Neural-network predictions.

Within ML-r2SCAN, the Ta(Cd) alloy at 600 K is found to have a free energy of segregation to grain boundaries of -0.42 eV.